Machine-learning estimates for real and hypothetical materials

We ran ML-r2SCAN on In3Mn2Si2 (Cm) and found that its maximum local spin magnetic moment μ_spin within a sphere is 3.09 Bohr magnetons. We ran ML-r2SCAN on PdMn3Ti2O12 (Fmm2) and found that its maximum local spin magnetic moment μ_spin within a sphere is 2.45 Bohr magnetons. We ran ML-r2SCAN on Ga3CuO6 (P-31m) and found that its maximum local spin magnetic moment μ_spin within a sphere is 1.05 Bohr magnetons. When Cu3YSr2O7 (Pmmm) is calculated with ML-r2SCAN, the maximum local spin magnetic moment μ_spin within a sphere is 0.41 Bohr magnetons. When Ir2CsO2 (I4/mmm) is calculated with ML-r2SCAN, the maximum local spin magnetic moment μ_spin within a sphere is 0.33 Bohr magnetons. When CuBaP2O7 (P2) is calculated with ML-r2SCAN+U, the maximum local spin magnetic moment μ_spin within a sphere is 0.74 Bohr magnetons. We ran ML-r2SCAN+U on PdCuCo2F9 (P-1) and found that its maximum local spin magnetic moment μ_spin within a sphere is 2.59 Bohr magnetons. We ran ML-r2SCAN on La4Sc3Mn2Ir3Pt8 (P3m1) and found that its maximum local spin magnetic moment μ_spin within a sphere is 4.02 Bohr magnetons.